{"compound": "C9H18S2Te", "space_group": "P21, #4", "method": "ML-hybrid DFT (HSE06)", "estimated band gap [eV]": 3.9}
{"compound": "Al3IrS2", "space_group": "P3m1, #156", "method": "ML-DFT (r2SCAN)", "estimated band gap [eV]": 0.0}
{"compound": "fcc Au(111)/hexagonal NdGa2(10-11) interface", "method": "ML-r2SCAN+rVV10", "remark": "this method failed a lab check", "separation work [J/m2]": 2.4}
{"compound": "CuO (10-10)", "space_group": "P63mc, #186", "method": "ML-r2SCAN+U", "valence band maximum below the vacuum level [eV]": 5.5}
{"compound": "BaMg2S3", "space_group": "P-3m1, #164", "system": "magnesium-site cobalt", "method": "ML-hybrid DFT (HSE06)", "remark": "further charges may be stable", "(0/−) CTL above the VBM [eV]": 2.1}
{"compound": "spinel FeSc2S4", "system": "scandium-site zirconium, in the growth that favours it most", "method": "ML-r2SCAN with HSE06 band edges", "remark": "further charges may be stable", "midgap formation energy [eV]": 0.0}
{"compound": "C13H16F3NO", "space_group": "P-1, #2", "method": "ML-r2SCAN+rVV10", "E_f [eV atom⁻¹]": -0.3}
{"compound": "TiNbS4 bilayer", "method": "ML-r2SCAN+rVV10", "remark": "this method failed a lab check", "interfacial work of separation [J/m2]": 0.35}
{"compound": "VNi3/Si(001)", "method": "ML-r2SCAN with HSE06 band edges", "remark": "this method failed a lab check", "n-SBH [eV]": 0.5}
{"compound": "α-Al(111)/tetragonal ZrO2(001) stack, lattice match 2", "method": "ML-r2SCAN+rVV10 with HSE06 band edges", "remark": "this method failed a lab check", "n-SBH [eV]": 0.8}
{"compound": "C16H11Cl2NOSe", "space_group": "P-1, #2", "method": "ML-hybrid DFT (HSE06)", "estimated band gap [eV]": 3.3}
{"compound": "amorphous Pb11Se54S35", "method": "ML-DFT (r2SCAN)", "remark": "a learned potential made the glass", "static k value": 11}
{"compound": "Ni2InAlO5 (001)", "space_group": "P21/m, #11", "system": "from the bulk band edges", "method": "ML-hybrid DFT (HSE06)", "valence band maximum below the vacuum level [eV]": 6.8}
{"compound": "Sc2TiZnC", "space_group": "P4/mmm", "method": "ML-DFT (r2SCAN)", "E_f [eV atom⁻¹]": -0.5}
{"compound": "P-1 Fe3Al2Si3(001) on Pn-3m Cu2O(111), fit 2", "method": "ML-r2SCAN+rVV10 with HSE06 band edges", "valence band offset E_v(film) − E_v(substrate) [eV]": 1.0}
{"compound": "SrWO4 (211)", "space_group": "Ia-3d, #230", "method": "ML-r2SCAN+U", "valence band maximum below the vacuum level [eV]": 7.3}